Estimates from a network trained on simulations for materials that may not exist

## Pu5Fe2Te2 in Cmcm
ML-r²SCAN+rVV10 results
plasma frequency: 1.41 eV

## TiN (001) on top of CeO2 (110) (fluorite structure)
ML-r²SCAN+rVV10 with HSE06 band edges results
n-type Schottky barrier: 0.72 eV

## HfSiO4 with a BaIr overlayer, with 7 interfacial O atoms per nm²
ML-r²SCAN results
remark: a learned potential made the glass
unrelaxed work of separation: 1.95 J/m2

## RbOH·H2O in Cmc21, Ca on the Rb site (CaRb)
ML-HSE results
remark: further charges may be stable
(+/0) thermodynamic transition level above the valence band edge: 6.15 eV

## ScP contact to AlGaN2 (0001)
ML-r²SCAN results
interface energy E_int: 0.75 J/m2

## Ta2Se–1L-phosphorene interface
ML-r²SCAN+rVV10 results
unrelaxed work of separation W_sep: 0.35 J/m2

## Na4TlY3O8 in R-3m, Na vacancy, in the growth that favours it most
ML-r²SCAN with HSE06 band edges results
remark: further charges may be stable
energy of defect formation with the Fermi level at the gap centre: 1.03 eV

## MgAl7GaP12 in F-43m
ML-r²SCAN+rVV10 results
effective mass (holes): 0.88 m0

## BaGa2Si2O8 in C2/c, K on Ba's site
ML-DD-RSH-CAM results
remark: further charges may be stable
(0/-) thermodynamic transition level above the valence band edge: 2.48 eV

## Cl3SbS4 in C2/m
ML-r²SCAN results
formation enthalpy: -0.42 eV atom⁻¹

## Ir (100)–1L-ZrS3 interface
ML-r²SCAN+rVV10 with HSE06 band edges results
remark: this method failed a lab check
n-type Schottky barrier: 0.29 eV

## YInSe3(100) slab in Pnma
ML-r²SCAN results
VBM depth below vacuum: 6.01 eV

## MoNi5Zn4 in P4/mmm, Zn diffusion via vacancies, path: the easiest
ML-r²SCAN on a learned potential's paths results
diffusion barrier: 0.78 eV

## orthorhombic SiS2 (110) deposited on orthorhombic Gd3NbO7 (010)
ML-r²SCAN+rVV10 with HSE06 band edges results
remark: 4f levels left out
VBM of SiS2 relative to Gd3NbO7: -0.46 eV

## TlAgCd2Te4(120) slab in Pmn21
ML-r²SCAN+rVV10 results
VBM depth below vacuum: 5.27 eV

## EuAuGa2 in Cmcm
ML-r²SCAN results
estimated E_gap: 0.00 eV